# A fitted model's guesses for known or invented materials

ML-r2SCAN run on ThWC₂ in C2/m finished: ΔHf = -0.34 eV/atom
ML-r2SCAN+rVV10 run on C₁₂H₁₆N₂O₄S₂ in P2₁ finished: ΔHf = -0.26 eV/atom
ML-r2SCAN run on La₆Hf₂Zn₁₆CoRh in P3m1 finished: ΔHf = -0.32 eV/atom
ML-r2SCAN+rVV10 run on MnAlInHgCl4 in P1 finished: ΔHf = -1.16 eV/atom